Estimates, from a fitted model

For each compound: ML-estimated band gap [eV]; ML-estimated coefficient of thermal expansion [ppm/°C]; ML-estimated bulk modulus K [GPa]; ML-estimated room-temperature thermal conductivity [W/(m K)]
Dy4O0.3S4Se2.7 is 1.6 11 69 1.59
Cu1 O5 Sr1 Y2 is 2.3 10 133 2.77
Pb1.25Sn1.75O4 is 2.4 12 44.4 2.83
Ga1.66Cu0.34S2.95 is 2.5 9 57 3.36
Li2MnBr4 is 4.5 31 24.1 0.97
Cd1 K1 S13 Ta3 Te2 is 1.8 16 26.4 1.03
Eu2MnSi0.1Ge1.9S6O is 2.4 10 49.3 1.34
CuIn0.8Ga0.2S2 is 1.6 9 71 3.50